Predictions of a model fitted to DFT (not simulated directly):

ML-r2SCAN+rVV10 run on KGd4Ag3Br16 (space group C2/m) finished: formation enthalpy with spin-orbit coupling = -1.6 eV atom⁻¹
ML-r²SCAN run on Ba₂BiF₆IrO₆Ra₄ (space group Pm) finished: elastic stiffness C12 = 53 GPa